Rough figures, taken from calculations and perturbed at random.

At the approximate DFT-r2SCAN level, the energy of segregation per defect for the second configuration of the (31-40) grain boundary in ruthenium with carbon substituted at the open site is about 0.6 eV.
In approximate HSE06 + spin-orbit coupling, the conduction band offset (second layer relative to the first layer) associated with the magnesium sulfide/GaAs0.6875P0.3125 heterojunction, strained to GaAs0.6875P0.3125 (110) (remark: this method failed a lab check: barrier for electrons) is about -0.6 eV.
The value we adopt for the approximate DFT-r2SCAN peak energy of the highest guest-atom jump of Ga migration by the vacancy mechanism in ZnS (F-43m, zinc-blende, on Zn's site, paired with a vacancy of Zn, charge -1) is 2.12 eV.
For oxygen in aluminum at 850 K, approximate DFT-r2SCAN gives the ΔG_seg at grain boundaries as -0.38 eV.
The approximate DFT-r2SCAN value of the E_mig along [1 2 -1] for B(i) diffusion in rhombohedral lithium tantalate (R3c, q = +3) is 0.78 eV.
Using approximate DFT-HSE06, we find that the E_bind for neutral defects (isolated defects minus complex) for Li on Zn's site next to interstitial H in zinc-blende ZnSe (F-43m) is about 3.23 eV.
The entry for silicon contacted by amorphous Y0.33Si0.67 (sample 4) with B in place of Si at site 1 of plane 1 (4 neighboring Si atoms) records the approximate HSE06 + spin-orbit coupling impurity segregation energy from the bulk as about -0.23 eV.
When In0.875Al0.125As0.1875Sb0.8125/In0.75Al0.25Sb on In0.9375Ga0.0625Sb(110) (remark: a layer has next to no gap) is treated with approximate HSE06 + spin-orbit coupling, the valence band offset (first layer relative to the second layer) is 0.0 eV.
